Estimated by a model fitted to DFT

| formula | symmetry | system | theory | result |
|---|---|---|---|---|
| 3C-SiC | - | vacant Si site next to a single Fe interstitial | surrogate HSE06 | binding energy associated with v_Si(-1) + Fe_i(+1) → v_Si–Fe_i(0) 3.44 eV |
| HfZrO4 | Pc | F in place of one O atom paired with Si on the Zr site, an ordered alloy | ML-estimated HSE06 | binding energy for E_F pinned at the conduction band's bottom 1.1 eV |
| beta-Si3N4 | P63/m | oxygen interstitial beside a lithium interstitial | ML-predicted HSE06 | binding energy of the pair in charge state -1 2.19 eV |
| 2H-WS2 | P63/mmc | O_S-Te_S complex | estimated HSE06 | fixed-charge binding energy (q = 0) 0.15 eV |
| zinc-blende SiGe | F-43m | extra Na atom between lattice sites immediately neighbouring the C-on-Ge substitution, an ordered alloy | ML-HSE06 | binding energy of the complex formed via C_Ge(0) + Na_i(+1) → C_Ge–Na_i(+1) -0.14 eV |
| C-type Sc2O3 | - | 1NN complex of substitutional Ti on the Sc site with the Zr-on-Sc substitution | surrogate HSE06 | charge-conserving binding energy for Ti_Sc(+1) + Zr_Sc(+1) → Ti_Sc–Zr_Sc(+2) -0.15 eV |
| o-HfO2 | Pca21 | As_O-Be_Hf complex | ML-estimated HSE06 | binding energy, neutral complex from neutral partners 4.72 eV |
| monoclinic ZrO2 | - | nearest-neighbour configuration of the P-on-Zr substitution and the N_O substitutional defect | ML-HSE06 | binding energy (positive if they attract) (N_O(-1) + P_Zr(-1) → N_O–P_Zr(-2)) 0.22 eV |
| α-quartz SiO2 | P3221 | Y at a site normally held by Si in the first coordination shell of N at a site normally held by O | ML-predicted HSE06 | fixed-charge binding energy (q = +1) 2.36 eV |
| silicon | - | one O atom in an interstitial position directly beside substitutional Pd on the Si site | surrogate HSE06 | complex binding energy, Pd_Si(0) + O_i(0) → Pd_Si–O_i(0) 0.57 eV |
| bixbyite In2O3 | - | 1NN complex of an extra O atom between lattice sites with the V_In defect | estimated HSE06 | fixed-charge binding energy for v_In(-1) + O_i(0) → v_In–O_i(-1) 1.61 eV |
| cuprite (Cu2O) | - | first-neighbour pair formed by the N_O substitutional defect and a single Fe atom replacing Cu | ML-predicted HSE06 | binding energy (positive if they attract) (Fermi level at mid-gap) 1.14 eV |
| 2H-MoS2 | - | first-neighbour pair formed by Ti on the Mo sublattice and a single La atom replacing Mo | estimated HSE06 | binding energy associated with La_Mo(-1) + Ti_Mo(-2) → La_Mo–Ti_Mo(-3) -0.74 eV |
| tetragonal rutile SnO2 | - | La_Sn-Li_i complex | ML-predicted HSE06 | complex binding energy for total charge 0 0.59 eV |
| diamond | - | nearest-neighbor pair of a Co atom at an interstitial site and Mg replacing a C atom | estimated HSE06 | binding energy, neutral complex from neutral partners 5.14 eV |
| MgO | Fm-3m | Cl interstitial next to a H_i interstitial | ML-estimated HSE06 | pair binding energy (Cl_i(+1) + H_i(+1) → Cl_i–H_i(+2)) 0.09 eV |
| wurtzite GaN | - | Y substituting for Ga paired with Y in place of one Ga atom | surrogate HSE06 | binding energy (positive if they attract) (Fermi level at the conduction band's bottom) -0.11 eV |
| zinc-blende ZnSe | F-43m | nearest-neighbor pair of Mo on the Zn site and C on the Se site | ML-predicted HSE06 | fixed-charge binding energy (q = -1) 1.4 eV |
| bulk hexagonal BN | - | Mg_B-V_B pair | ML-HSE06 | charge-neutral pair binding energy 3.91 eV |
| β-Ga2O3 | C2/m | As_Ga-B_Ga complex | ML-HSE06 | binding energy with the Fermi level at mid-gap 0.31 eV |
| α-Al2O3 | - | Fe on Al's site next to Si on Al's site | ML-predicted HSE06 | binding energy (positive if they attract) (Fe_Al(0) + Si_Al(+1) → Fe_Al–Si_Al(+1)) 0.09 eV |
| cubic InP | F-43m | As occupying one In site next to In on the P sublattice | surrogate HSE06 | charge-neutral pair binding energy 1.98 eV |
| orthorhombic Si2N2O | - | substitutional Se on the O sublattice beside F replacing an O atom | estimated HSE06 | binding energy evaluated at mid-gap 0.23 eV |
| In0.5Ga0.5As, with In and Ga in alternate (001) planes (the real alloy is mostly random) | - | Cd on In's site next to Se on As's site | surrogate HSE06 | binding energy (positive if they attract) (between neutral defects) 1.07 eV |